Estimates for ideal, clean interfaces

Q: What does ML-r2SCAN+rVV10 give for ZrTe3(001)/ZrAl3(101)?
A: The work of separation is 1.37 J/m².

Task: estimate the ML-r2SCAN+rVV10 result for K(110) on CaWO4(112) (scheelite structure) (remark: this method failed a lab check: a work of adhesion's change between two substrates).
Answer: work of separation 0.64 J/m²

Task: estimate the ML-r2SCAN+rVV10 result for WC(10-10)/TiSb2(110).
Answer: work of separation 2.9 J/m²

Q: What does ML-r2SCAN+rVV10 give for Pm-3n Mo3Ga(111) on Pm-3n Mo3Ge(111)?
A: The work of separation is 5.81 J/m².

Task: estimate the ML-r2SCAN+rVV10 result for rhombohedral Al2O3(0001)/SrAl4O7(110).
Answer: work of separation 2.36 J/m²

Task: estimate the ML-r2SCAN+rVV10 result for the interface between CuZn(110) and α-cristobalite-structured SiO2(001) (remark: this method failed a lab check: a work of adhesion's change between two substrates).
Answer: work of separation 1.51 J/m²

Q: What does ML-r2SCAN+rVV10 give for I4/mcm W2B(101) on P21/c LaTaO4(001) (remark: this method failed a lab check: work of separation)?
A: The work of separation is 2.09 J/m².

Q: What does ML-r2SCAN+rVV10 give for MgCu2(100)/ErSb(100)?
A: The work of separation is 1.66 J/m².

Q: What does ML-r2SCAN+rVV10 give for PdHg(110)/Bi2Te3(0001) (remark: this method failed a lab check: work of separation)?
A: The work of separation is 0.84 J/m².

Task: estimate the ML-r2SCAN+rVV10 result for β-Co(111)/MnPt(001).
Answer: work of separation 4.44 J/m²

Q: What does ML-r2SCAN+rVV10 give for PdTe(10-10)/body-centered cubic W(100)?
A: The work of separation is 3.21 J/m².

Task: estimate the ML-r2SCAN+rVV10 result for TbHg(100)/RbErS2(10-14) (remark: this method failed a lab check: work of separation).
Answer: work of separation 1.63 J/m²

Q: What does ML-r2SCAN+rVV10 give for P4/mbm YB4(001) on Fm-3m Ag(100)?
A: The work of separation is 2.07 J/m².

Task: estimate the ML-r2SCAN+rVV10 result for Pm-3m CsPbBr3(110) on F-43m LiZnN(100).
Answer: work of separation 0.45 J/m²

Task: estimate the ML-r2SCAN+rVV10 result for Ta2C(01-11)/SrTiO3(110) (remark: this method failed a lab check: work of separation).
Answer: work of separation 2.25 J/m²

Q: What does ML-r2SCAN+rVV10 give for Rh(110)/Au(111)?
A: The work of separation is 3.1 J/m².

Task: estimate the ML-r2SCAN+rVV10 result for the interface between Cu3Au(111) and PbF2(111) (remark: this method failed a lab check: a work of adhesion's change between two substrates).
Answer: work of separation 0.78 J/m²

Task: estimate the ML-r2SCAN+rVV10 result for tetragonal MoO2(001)/Ti5Se4(110).
Answer: work of separation 1.51 J/m²

Q: What does ML-r2SCAN+rVV10 give for IrO2(110)/MgF2(100) (remark: this method failed a lab check: work of separation)?
A: The work of separation is 0.78 J/m².

Q: What does ML-r2SCAN+rVV10 give for Ti2GaN(0001)/Mg3Nb6O11(0001) (remark: this method failed a lab check: work of separation)?
A: The work of separation is 1.51 J/m².

Task: estimate the ML-r2SCAN+rVV10 result for Ni3N(10-11)/W2B(101).
Answer: work of separation 5.35 J/m²

Task: estimate the ML-r2SCAN+rVV10 result for Zr5Te4(110)/TiTc(111).
Answer: work of separation 2.17 J/m²

Task: estimate the ML-r2SCAN+rVV10 result for Fm-3m Rb2Se(111) on P-3m1 Ac2O3(0001).
Answer: work of separation 0.2 J/m²

Q: What does ML-r2SCAN+rVV10 give for Zr2Si(211)/Nb4O5(100)?
A: The work of separation is 3.6 J/m².

Q: What does ML-r2SCAN+rVV10 give for V3B4(001)/BeO(10-10) (remark: this method failed a lab check: work of separation)?
A: The work of separation is 1.52 J/m².

Task: estimate the ML-r2SCAN+rVV10 result for Fm-3m ScSe(100) on Pm-3m BaZrO3(100) (remark: this method failed a lab check: work of separation).
Answer: work of separation 0.67 J/m²

Task: estimate the ML-r2SCAN+rVV10 result for Ni(100)/RbIO3(11-20) (remark: this method failed a lab check: work of separation).
Answer: work of separation 1.88 J/m²

Q: What does ML-r2SCAN+rVV10 give for Bi2Ir2O7(111)/Nb3Pt(111)?
A: The work of separation is 4.02 J/m².

Task: estimate the ML-r2SCAN+rVV10 result for FePt(101)/Ge(110) (remark: this method failed a lab check: work of separation).
Answer: work of separation 2.52 J/m²

Task: estimate the ML-r2SCAN+rVV10 result for NbB(001)/Hf3AlN(001).
Answer: work of separation 3.87 J/m²

Task: estimate the ML-r2SCAN+rVV10 result for LaBi(100)/ScCl3(0001) (remark: this method failed a lab check: work of separation).
Answer: work of separation 0.24 J/m²

Q: What does ML-r2SCAN+rVV10 give for Mo3Ge(100)/cubic TaN(100)?
A: The work of separation is 3.31 J/m².